Within ML-r2SCAN meta-GGA, a TiSb contact to Ga2AsP(001) is found to have a specific interface energy γi of 0.5 J/m^2. a Zr2Pd contact to H-terminated diamond(001) was studied in ML-r2SCAN meta-GGA, where its specific interface energy γi equals 1.8 J/m^2. Within ML-r2SCAN meta-GGA, a NiSb contact to InAs(110) is found to have a specific interface energy γi of 0.8 J/m^2. Within ML-r2SCAN meta-GGA, a TiPt3 contact to CdSe(0001) is found to have a specific interface energy γi of 1.0 J/m^2.